Estimates for ideal, clean interfaces

{"formula": "Nb(110) (Im-3m) covered by RhTe(10-10) (P6_3/mmc)", "xc": "ML-r2SCAN+rVV10", "work of separation [J/m²]": 3.02}
{"formula": "CuAlS2(101) (I-42d) covered by Sn(100) (I4_1/amd)", "xc": "ML-r2SCAN+rVV10", "remark": "this method failed a lab check: work of separation", "work of separation [J/m²]": 0.53}
{"formula": "MgCl2(0001) (P-3m1) covered by Sr(0001) (P6_3/mmc)", "xc": "ML-r2SCAN+rVV10", "remark": "this method failed a lab check: work of separation", "work of separation [J/m²]": 0.24}
{"formula": "TaB(001) (Cmcm) covered by NbAs2(001) (C2/m)", "xc": "ML-r2SCAN+rVV10", "work of separation [J/m²]": 3.73}